Values estimated by a neural network for real and hypothetical materials (not simulated directly).

[ML-r²SCAN+rVV10 with HSE06 band edges] GeAsSe(001) (Pnna) contacted by Ag(100) (Fm-3m) (remark: this method failed a lab check): p-type barrier height = 1.64 eV
[ML-r²SCAN+rVV10 with HSE06 band edges] Sb2Se3(100) (Pnma) contacted by Pt2Si3(10-10) (P63/mmc) (remark: this method failed a lab check): p-type barrier height = 0.92 eV